Rough figures, taken from calculations and perturbed at random

Compound, Case, Method, Result
4H-CSi, B substitutional on C adjacent to an As substitutional on Si, approximate DFT-HSE06, E_b for (As_Si–B_C) (q = +1) from As_Si (q = +1) + B_C (q = 0) (energy released on pairing) 0.79 eV
baddeleyite (O2Zr), N substitutional on O adjacent to a Ga substitutional on Zr, approximate DFT-HSE06, E_b for (Ga_Zr–N_O) (q = +4) from Ga_Zr (q = -1) + N_O (q = +5) (energy released on pairing) 2.9 eV